Surrogate-model predictions

| Compound | Functional | Work of interfacial separation [J/m²] |
|---|---|---|
| TmAu(100)/NbPd3(112) interface | ML-estimated r²SCAN+rVV10 | 3.4 |